Predictions of a model fitted to DFT for known or invented materials.

With ML-r2SCAN with HSE06's shift, we obtain for a-Si35.8B1.5O40.8N22 (remark: a learned potential made the glass; this method failed a lab check) a predicted Tauc band gap of 5.4 eV.
With ML-r2SCAN with HSE06's shift, we obtain for amorphous silicon-tellurium-selenium (55 at.% Si, 29 at.% Te and 16 at.% Se) (remark: a learned potential made the glass; this method failed a lab check) a predicted Tauc band gap of 1.3 eV.
Calculations on amorphous Ge27Zn21Se52 with ML-r2SCAN with HSE06's shift (remark: a learned potential made the glass; this method failed a lab check) yield a predicted Tauc band gap of 1.3 eV.
Calculations on a-(Ba0.8Zn0.2)O with ML-r2SCAN with HSE06's shift (remark: a learned potential made the glass; this method failed a lab check) yield a predicted Tauc band gap of 3.4 eV.
With ML-r2SCAN with HSE06's shift, we obtain for amorphous germanium-tellurium-selenium (7 at.% Ge, 75 at.% Te and 18 at.% Se) (remark: a learned potential made the glass; this method failed a lab check) a predicted Tauc band gap of 0.6 eV.
With ML-r2SCAN with HSE06's shift, we obtain for a-Si18.2Al13.8B4.4O63.6 (remark: a learned potential made the glass; this method failed a lab check) a predicted Tauc band gap of 6.6 eV.
Calculations on amorphous gallium-indium-tellurium (20 at.% Ga, 4 at.% In and 76 at.% Te) with ML-r2SCAN with HSE06's shift (remark: a learned potential made the glass; this method failed a lab check) yield a predicted Tauc band gap of 0.7 eV.
With ML-r2SCAN with HSE06's shift, we obtain for a-Al22.9Hf17.3O41.2N18.5 (remark: a learned potential made the glass; this method failed a lab check) a predicted Tauc band gap of 4.1 eV.
Calculations on a-Hf27.7Zr3.7La2.4O66.3 with ML-r2SCAN with HSE06's shift (remark: a learned potential made the glass; this method failed a lab check) yield a predicted Tauc band gap of 5.4 eV.
Calculations on a-Si31.6Ca7.9O39.3N21.2 with ML-r2SCAN with HSE06's shift (remark: a learned potential made the glass; this method failed a lab check) yield a predicted Tauc band gap of 5.4 eV.
Calculations on amorphous germanium-silicon-selenium-sulfur (9 at.% Ge, 11 at.% Si, 24 at.% Se and 56 at.% S) with ML-r2SCAN with HSE06's shift (remark: a learned potential made the glass; this method failed a lab check) yield a predicted Tauc band gap of 2.1 eV.
With ML-r2SCAN with HSE06's shift, we obtain for amorphous Ba39Ni32Si29 oxynitride with 14% N (remark: a learned potential made the glass; this method failed a lab check) a predicted Tauc band gap of 3.8 eV.
Calculations on amorphous indium-germanium-silicon-selenium (17 at.% In, 13 at.% Ge, 13 at.% Si and 57 at.% Se) with ML-r2SCAN with HSE06's shift (remark: a learned potential made the glass; this method failed a lab check) yield a predicted Tauc band gap of 1.4 eV.
Calculations on a-Hf32.5Na1.7O65.8 with ML-r2SCAN with HSE06's shift (remark: a learned potential made the glass; this method failed a lab check) yield a predicted Tauc band gap of 5.5 eV.
Calculations on amorphous arsenic-antimony-selenium (8 at.% As, 17 at.% Sb and 75 at.% Se) with ML-r2SCAN with HSE06's shift (remark: a learned potential made the glass; this method failed a lab check) yield a predicted Tauc band gap of 1.3 eV.
With ML-r2SCAN with HSE06's shift, we obtain for amorphous Sb61Se22S17 (remark: a learned potential made the glass; this method failed a lab check) a predicted Tauc band gap of 0.5 eV.
With ML-r2SCAN with HSE06's shift, we obtain for amorphous W61Al33Ta6 oxide (remark: a learned potential made the glass; this method failed a lab check) a predicted Tauc band gap of 4.2 eV.
With ML-r2SCAN with HSE06's shift, we obtain for a-Zr18.3W11.2O70.4 (remark: a learned potential made the glass; this method failed a lab check) a predicted Tauc band gap of 4.2 eV.
With ML-r2SCAN with HSE06's shift, we obtain for amorphous Hf71Zr24Ca5 oxynitride with 41% N (remark: a learned potential made the glass; this method failed a lab check) a predicted Tauc band gap of 3.3 eV.
Calculations on amorphous In96Al4 oxynitride with 21% N with ML-r2SCAN with HSE06's shift (remark: a learned potential made the glass; this method failed a lab check) yield a predicted Tauc band gap of 1.8 eV.
With ML-r2SCAN with HSE06's shift, we obtain for a-Al32.7Sc8.5Si3.6O27.6N27.6 (remark: a learned potential made the glass; this method failed a lab check) a predicted Tauc band gap of 4.3 eV.
With ML-r2SCAN with HSE06's shift, we obtain for amorphous Ge3Se46Ta51 (remark: a learned potential made the glass; this method failed a lab check) a predicted Tauc band gap of 2.3 eV.
Calculations on a-Hf29.3Sr6O64.7 with ML-r2SCAN with HSE06's shift (remark: a learned potential made the glass; this method failed a lab check) yield a predicted Tauc band gap of 5.5 eV.
With ML-r2SCAN with HSE06's shift, we obtain for amorphous Ge24As18Te32S26 (remark: a learned potential made the glass; this method failed a lab check) a predicted Tauc band gap of 0.9 eV.